According to ML-r2SCAN shifted to the HSE06 gap, Ba7V3O12(UO4)(OH)3 (P6_3mc) has a birefringence at 589 nm of 0.0146.